compound	method	remark	n-type Schottky barrier height [eV]
CuAl2(101) (I4/mcm)/Zn3Mo2O9(001) (P21/m) contact	ML-r2SCAN+rVV10 with HSE06 band edges	this method failed a lab check	0.94
Ti5Se4(110) (I4/m)/SiSe2(010) (Ibam) contact	ML-r2SCAN+rVV10 with HSE06 band edges	this method failed a lab check	0.31
Mo2GaC(0001) (P63/mmc)/LaInO3(001) (Pnma) contact	ML-r2SCAN+rVV10 with HSE06 band edges	this method failed a lab check	1.17
K(100) (Im-3m)/CdCl2(0001) (R-3m) contact	ML-r2SCAN+rVV10 with HSE06 band edges	this method failed a lab check	0.05
LuS(100) (Fm-3m)/CaSnO3(010) (Pnma) contact	ML-r2SCAN+rVV10 with HSE06 band edges	this method failed a lab check	-0.07
Pm-3m TiRu(100) on F-43m GaP(100)	ML-r2SCAN+rVV10 with HSE06 band edges	this method failed a lab check	1.41
AuZn(111) (Pm-3m)/MoSe2(0001) (P63/mmc) contact	ML-r2SCAN+rVV10 with HSE06 band edges	this method failed a lab check	0.45
Ti5Si4(001) (P41212)/RbO(001) (Immm) contact	ML-r2SCAN+rVV10 with HSE06 band edges	this method failed a lab check	2.51
TbAs(100) (Fm-3m)/Rb2Te(111) (Fm-3m) contact	ML-r2SCAN+rVV10 with HSE06 band edges	this method failed a lab check; 4f levels left out	1.20
HfSiS(001) (P4/nmm)/BaAl2O4(0001) (P6322) contact	ML-r2SCAN+rVV10 with HSE06 band edges	this method failed a lab check	2.95
YIr2(100) (Fd-3m)/CeO2(111) (Fm-3m) contact	ML-r2SCAN+rVV10 with HSE06 band edges	this method failed a lab check	0.77
Mo(110) (Im-3m)/GdTaO4(010) (P2/c) contact	ML-r2SCAN+rVV10 with HSE06 band edges	this method failed a lab check; 4f levels left out	1.08